Estimated by a model fitted to DFT

| compound | method | separation work [J m-2] |
|---|---|---|
| ditungsten carbide (101) covered by niobium tetratelluride (110) | ML-r²SCAN+rVV10 | 2.43 |
| Pnma PtSi(100) on P63/mmc Pt2B(10-10) | ML-r²SCAN+rVV10 | 3.06 |
| germanium selenide (001) covered by barium tritelluride (001) | ML-r²SCAN+rVV10 | 0.31 |
| cubic cadmium selenide (110) covered by sodium magnesium fluoride (001) | ML-r²SCAN+rVV10 | 0.35 |